a-Mg0.6Nb0.4O1.16N0.29 deposited on Ge by ML-r2SCAN with hybrid band edges (remark: a learned potential made the glass; this method failed a lab check) → conduction band offset of the insulator with respect to the semiconductor 1.60 eV